Estimates, from a fitted model

compound | ML-estimated energy gap [electron volts]
KGdO2 (potassium gadolinium oxide): 5.28
Pr2W2.97Sn0.03Se12 (praseodymium tungsten tin selenide): 1.16
Sm2NiCeO6 [P21/c]: 2.11
Eu1.9Ba0.1SiS4: 2.19
Na7Mg2O6: 3.84
Na3Cs20Te13 (sodium cesium telluride): 2.47
Cu2ZnSn0.85Ge0.15S4: 1.56
LaCl2.55Br0.45: 6.52
Ca3Cl2O2: 6.36
Ti0.99V0.01CdO3 (titanium vanadium cadmium oxide): 3.77
KPb2Br5: 3.47
Ba3Sn0.54Bi2.46Se8: 0.76
Nd2TeS6: 1.82
Pb0.97Cd0.03Te (lead cadmium telluride): 0.33
Ba2AsSbSe4.96Te0.04: 1.35
orthorhombic CsSrSb0.75As0.25S4 [Pnma]: 2.52